Neural-network predictions for real and hypothetical materials (not calculations):

With ML-r2SCAN+rVV10, we obtain for amorphous As5Te81S10Se4 (remark: a learned potential made the glass) an elastic modulus of 19 GPa.